Output of a DFT surrogate for real and hypothetical materials (not first-principles results).

We ran an ML model of a dielectric-dependent hybrid+SOC on LaGa0.25Y0.75O3/LaScO3 on KNb0.75Sb0.25O3(001) (remark: this method failed a lab check) and found that its electron barrier from the first layer into the second is -0.3 eV.
We ran ML-HSE06+SOC on GaAs0.9375Sb0.0625/Si0.5Ge0.5 on GaAs0.8125P0.1875(001) (remark: this method failed a lab check) and found that its hole barrier from the first layer into the second is 0.0 eV.
When amorphous Zn25Sb2S45Te28 is calculated with ML-r2SCAN with HSE06's shift (remark: a learned potential made the glass; this method failed a lab check), the predicted Tauc gap is 1.0 eV.
When Sr3Co2Au3 (space group P-62m) is calculated with ML-r²SCAN, the plasma energy in r2SCAN is 2.5 eV.
When the Pd_Mg defect in magnesium telluride (space group #194) is calculated with an ML model of the study of a defect (r2SCAN+rVV10, against HSE06's band edges, with one trapped carrier's self-interaction removed) (remark: further charges may be stable), the defect's formation energy in mid-gap, under the growth that favours it is 1.0 eV.
We ran ML-PBEsol on the yttrium aluminum oxide Y5Al2O2 (space group #74) and found that its bulk modulus is 76 GPa.
When the Pb_Bi defect in bismuth scandium selenide BiScSe3 (space group #11) (in the growth that favours it most) is calculated with ML-r2SCAN+rVV10 with HSE06 band edges (remark: further charges may be stable), the formation energy with Fermi level in mid gap is 0.0 eV.
When a-La0.48Y0.34Nb0.18OxNy (N/(N+O) = 0.48) is calculated with ML-r2SCAN+rVV10 (remark: a learned potential made the glass), the Young's modulus is 84 GPa.
We ran ML-r2SCAN+rVV10 on BiIn2Tl3SO3 (space group #8) and found that its electron effective mass is 0.3 electron masses.
We ran ML-HSE06 on the (103) surface plane of barium thulium nickel oxide BaTm2NiO5 (space group #71) (from the bulk band edges) (remark: 4f levels left out) and found that its ionization energy is 5.4 eV.
We ran ML-r2SCAN with HSE06 band edges on V3Rh on a GaAs(110) substrate (remark: this method failed a lab check) and found that its electron barrier is 0.6 eV.
When non-crystalline Si–Na–P–O (23.3 at.% Si, 6.8 at.% Na, 5.7 at.% P and 64.2 at.% O) is calculated with ML-r²SCAN (remark: a learned potential made the glass), the static dielectric constant is 4.7.